Br in Ru at 900 K / ML-r²SCAN / Gibbs energy of GB segregation: -1.53 eV